Surrogate-model predictions

2H-WS2 [P63/mmc], Cl_S–Li_W center / ML-HSE / binding energy (positive if they attract) (Fermi level at the valence band's top) 1.52 eV
romarchite (SnO), Mn_Sn–N_O center / ML-predicted HSE / binding energy (positive if they attract) (between neutral defects) 0.71 eV